{"compound": "Fm-3m PbF2(110) on P63/mmc SrCuAs(10-12)", "method": "ML-r2SCAN+rVV10 with HSE06 band edges", "valence band offset of PbF2 with respect to SrCuAs [eV]": -4.28}
{"compound": "rhombohedral alumina (01-12)/CZTS (100) interface", "method": "ML-r2SCAN+rVV10 with HSE06 band edges", "valence band offset of Al2O3 with respect to Cu2ZnSnS4 [eV]": -2.90}
{"compound": "magnesium sulfide (100)/magnesium heptaboride (011) interface", "method": "ML-r2SCAN+rVV10 with HSE06 band edges", "valence band offset of MgS with respect to MgB7 [eV]": -1.56}
{"compound": "zirconium molybdate (001)/cadmium telluride (110) interface", "method": "ML-r2SCAN+rVV10 with HSE06 band edges", "valence band offset of ZrMo2O8 with respect to CdTe [eV]": -3.44}